Estimated by a model fitted to DFT

Compound & Theory & Remark & Result \\
\hline
TiH₂(112) [I4/mmm] grown on LaAlO₃(110) [Pm-3m] & surrogate r2SCAN+rVV10 & this method failed a lab check: work of separation & work of interfacial separation 1.9 J m-2 \\
Cr(111) [Im-3m] grown on Ru₇B₃(0001) [P6₃mc] & surrogate r2SCAN+rVV10 & - & work of interfacial separation 5.3 J m-2 \\
Nb₃Au(110) [Pm-3n] grown on Sr₃SiO(100) [Pnma] & surrogate r2SCAN+rVV10 & this method failed a lab check: work of separation & work of interfacial separation 2.3 J m-2 \\
Pm-3m LuMg(110) on P63/mmc V2AlC(0001) & surrogate r2SCAN+rVV10 & - & work of interfacial separation 3.3 J m-2 \\
interface between Ce(111) and WO₂(111) & surrogate r2SCAN+rVV10 & this method has passed no lab check, and failed one on pairs that react & work of separation (WoS) 2.6 J m-2 \\
ZrGeO₄(112) [I4₁/a] grown on Zr₂N₂S(0001) [P6₃/mmc] & surrogate r2SCAN+rVV10 & - & work of interfacial separation 2.7 J m-2 \\
Zr₂Si(101) [I4/mcm] grown on ZrGe₂(010) [Cmcm] & surrogate r2SCAN+rVV10 & - & work of interfacial separation 3.3 J m-2 \\
I4/mmm BaO2(001) on Pm-3m SrZrO3(100) & surrogate r2SCAN+rVV10 & - & work of interfacial separation 0.8 J m-2 \\
ScAs(100) [Fm-3m] grown on LaCd(110) [Pm-3m] & surrogate r2SCAN+rVV10 & - & work of interfacial separation 1.5 J m-2 \\
Mg₄Ta₂O₉(0001) [P-3c1] grown on TeO₃(10-11) [R-3c] & surrogate r2SCAN+rVV10 & - & work of interfacial separation 1.5 J m-2 \\
Ag₂ZnSnS₄(001) [I-42m] grown on ZnSe(110) [F-43m] & surrogate r2SCAN+rVV10 & - & work of interfacial separation 0.4 J m-2 \\
Pnma Sb2S3(100) on I4/mmm Ba2PbO4(110) & surrogate r2SCAN+rVV10 & - & work of interfacial separation 0.5 J m-2 \\
TaSi₂(0001) [P6₄22] grown on ZrMo₂(111) [Fd-3m] & surrogate r2SCAN+rVV10 & - & work of interfacial separation 5.1 J m-2 \\
W(100) [Im-3m] grown on Co(10-10) [P6₃/mmc] & surrogate r2SCAN+rVV10 & - & work of interfacial separation 4.6 J m-2 \\
SrPd₅(0001) [P6/mmm] grown on NdCd(110) [Pm-3m] & surrogate r2SCAN+rVV10 & - & work of interfacial separation 3.6 J m-2 \\
TiGa₃(001) [I4/mmm] grown on ScPt(110) [Pm-3m] & surrogate r2SCAN+rVV10 & - & work of interfacial separation 2.7 J m-2 \\
TiRe(110) [Pm-3m] grown on Sc₂Se₃(001) [Fddd] & surrogate r2SCAN+rVV10 & this method failed a lab check: work of separation & work of interfacial separation 2 J m-2 \\
PtCoO₂(0001) [R-3m] grown on CoGe(001) [C2/m] & surrogate r2SCAN+rVV10 & - & work of interfacial separation 4.6 J m-2 \\
I4/mmm SrGa4(101) on I4/mcm Ta2Si(101) & surrogate r2SCAN+rVV10 & - & work of interfacial separation 2.8 J m-2 \\
Nb(110) [Im-3m] grown on Zr(0001) [P6₃/mmc] & surrogate r2SCAN+rVV10 & - & work of interfacial separation 4 J m-2 \\
Ni₃Sn₄(100) [C2/m] grown on MgAl₂C₂(10-11) [P-3m1] & surrogate r2SCAN+rVV10 & this method failed a lab check: work of separation & work of interfacial separation 2.3 J m-2 \\
NdCd(110) [Pm-3m] grown on TaTe₄(100) [P4/mcc] & surrogate r2SCAN+rVV10 & - & work of interfacial separation 1.4 J m-2 \\
I4/mmm La2BiO2(103) on Pm-3m FeRh(110) & surrogate r2SCAN+rVV10 & - & work of interfacial separation 1.8 J m-2 \\
Fm-3m TiC(100) on P63/mmc Ti2GaN(0001) & surrogate r2SCAN+rVV10 & - & work of interfacial separation 4.4 J m-2 \\
Fe(110) [Im-3m] grown on GaAs(110) [F-43m] & surrogate r2SCAN+rVV10 & this method failed a lab check: work of separation & work of interfacial separation 2.3 J m-2 \\
MoC(10-11) [P-6m2] grown on CuBr(110) [F-43m] & surrogate r2SCAN+rVV10 & this method failed a lab check: work of separation & work of interfacial separation 1.8 J m-2 \\
Pm(0001) [P6₃/mmc] grown on MoP(0001) [P-6m2] & surrogate r2SCAN+rVV10 & - & work of interfacial separation 3.7 J m-2 \\
Cmcm Y3Ge4(001) on Cmce BaSiN2(010) & surrogate r2SCAN+rVV10 & this method failed a lab check: work of separation & work of interfacial separation 0.5 J m-2 \\
LaLuO₃(100) [Pnma] grown on ZnGa₂O₄(110) [Fd-3m] & surrogate r2SCAN+rVV10 & - & work of interfacial separation 2.5 J m-2 \\
ZrW₂(110) [Fd-3m] grown on Zr₅Si₃(10-10) [P6₃/mcm] & surrogate r2SCAN+rVV10 & - & work of interfacial separation 5.6 J m-2 \\
interface between AgMg(110) and CaO(110) & surrogate r2SCAN+rVV10 & this method failed a lab check: a work of adhesion's change between two substrates & work of separation (WoS) 1.5 J m-2 \\
P6/mmm NbAu2(11-20) on P63/mcm Sc5Ge3(0001) & surrogate r2SCAN+rVV10 & - & work of interfacial separation 3 J m-2 \\